Calculated results with some random noise added

approximate HSE06 predicts that the Mg_Si-Mg_Si associate in 4H-SiC (remark: Mg_Si–Mg_Si can rearrange into a lower defect) has a binding energy (positive if they attract) (Mg_Si(-1) + Mg_Si(0) → Mg_Si–Mg_Si(-1)) of 0.08 eV.
approximate HSE06 gives the Mg_Al-C_Al associate in alpha-Al₂O₃ a transition level above valence band (-1/-2) of 5.9 eV.
approximate HSE06 predicts that the V_O-B_Si associate in zircon-type HfSiO₄ has a transition level above valence band (+1/0) of 4.71 eV.
approximate HSE06 predicts that the Ge_Ga-Ge_Ga associate in GaN has a binding energy (positive if they attract) (Fermi level at the valence band's top) of -0.17 eV.
approximate HSE06 predicts that the V_O-Y_Zr associate in ordered Hf₀.₅Zr₀.₅O₂ (Pc) (compositionally ordered alloy) has a binding energy (positive if they attract) (Y_Zr(-1) + v_O(0) → Y_Zr–v_O(-1)) of 0.16 eV.
approximate HSE06 gives the V_O-In_Hf associate in monoclinic HfO₂ (P2₁/c) a binding energy (positive if they attract) (Fermi level at the conduction band's bottom) of 1.43 eV.
approximate HSE06 gives S on O's site next to a vacancy of Ga in β-Ga2O3 (C2/m) (remark: S_O–v_Ga(+5) may not be converged; S_O–v_Ga(+3) can rearrange into a lower defect; S_O–v_Ga can rearrange into a lower defect) a transition level above valence band (+5/+3) of 1.25 eV.
approximate HSE06 predicts that the Oᵢ-W_In associate in InGaZnO₄ (P2/m) (compositionally ordered alloy) (remark: the host may rearrange around W_In–O_i(0)) has a binding energy (positive if they attract) (Fermi level at the conduction band's bottom) of 1.78 eV.
approximate HSE06 predicts that the Cᵢ-Al_C associate in diamond (C) (remark: the host may rearrange around Al_C–C_i(-3)) has a transition level above valence band (-2/-3) of 4.95 eV.